Approximate values from a learned model for known or invented materials

With ML-r²SCAN with hybrid band edges, we obtain for amorphous Pr0.8Nb0.2O1.7 on GaN (remark: a learned potential made the glass; this method failed a lab check; 4f levels left out) an electron barrier of 1.52 eV.
With ML-r²SCAN with hybrid band edges, we obtain for an amorphous Hf<sub>0.6</sub>Nb<sub>0.4</sub>O<sub>0.97</sub>N<sub>0.42</sub>/Si gate stack (remark: a learned potential made the glass; this method failed a lab check) an electron barrier of 0.31 eV.
Calculations on amorphous Ti0.6Ta0.4O2.2 on GaN with ML-r²SCAN with hybrid band edges (remark: a learned potential made the glass; this method failed a lab check) yield an electron barrier of 0.85 eV.
Calculations on an amorphous B<sub>0.7</sub>Si<sub>0.3</sub>O<sub>1.65</sub>/Ga<sub>2</sub>AsP gate stack with ML-r²SCAN with hybrid band edges (remark: a learned potential made the glass; this method failed a lab check) yield an electron barrier of 3.86 eV.
Calculations on an amorphous SrO/single-layer MoS<sub>2</sub> gate stack with ML-r²SCAN with hybrid band edges (remark: a learned potential made the glass; this method failed a lab check) yield an electron barrier of 2.73 eV.
With ML-r²SCAN with hybrid band edges, we obtain for an amorphous Ga<sub>0.7</sub>Ti<sub>0.3</sub>O<sub>1.65</sub>/4H-SiC gate stack (remark: a learned potential made the glass; this method failed a lab check) an electron barrier of -0.07 eV.
Calculations on amorphous ScNbO4 on GaN with ML-r²SCAN with hybrid band edges (remark: a learned potential made the glass; this method failed a lab check) yield an electron barrier of 1.12 eV.
With ML-r²SCAN with hybrid band edges, we obtain for an amorphous Ti<sub>0.8</sub>Al<sub>0.2</sub>O<sub>1.9</sub>/single-layer WS<sub>2</sub> gate stack (remark: a learned potential made the glass; this method failed a lab check) an electron barrier of 0.18 eV.
Calculations on amorphous Ni0.8Hf0.2O1.2 on GaN with ML-r²SCAN with hybrid band edges (remark: a learned potential made the glass; this method failed a lab check) yield an electron barrier of 1.33 eV.
With ML-r²SCAN with hybrid band edges, we obtain for amorphous Ti0.9B0.1O1.95 on Si3Ge (remark: a learned potential made the glass; this method failed a lab check) an electron barrier of 0.34 eV.
With ML-r²SCAN with hybrid band edges, we obtain for an amorphous La<sub>2</sub>O<sub>3</sub>/SiGe gate stack (remark: a learned potential made the glass; this method failed a lab check) an electron barrier of 2.15 eV.
With ML-r²SCAN with hybrid band edges, we obtain for an amorphous Ga<sub>0.8</sub>Zr<sub>0.2</sub>O<sub>0.97</sub>N<sub>0.42</sub>/GaN gate stack (remark: a learned potential made the glass; this method failed a lab check) an electron barrier of 0.43 eV.
With ML-r²SCAN with hybrid band edges, we obtain for an amorphous BeO/InGaAs<sub>2</sub> gate stack (remark: a learned potential made the glass; this method failed a lab check) an electron barrier of 4.26 eV.
With ML-r²SCAN with hybrid band edges, we obtain for an amorphous Nb<sub>0.7</sub>Mg<sub>0.3</sub>O<sub>2.05</sub>/SiGe<sub>3</sub> gate stack (remark: a learned potential made the glass; this method failed a lab check) an electron barrier of 1.08 eV.
With ML-r²SCAN with hybrid band edges, we obtain for an amorphous Hf<sub>0.9</sub>N<sub>0.1</sub>O<sub>2.05</sub>/4H-SiC gate stack (remark: a learned potential made the glass; this method failed a lab check) an electron barrier of 0.81 eV.
Calculations on amorphous LuNbO4 on GaN with ML-r²SCAN with hybrid band edges (remark: a learned potential made the glass; this method failed a lab check) yield an electron barrier of 1.07 eV.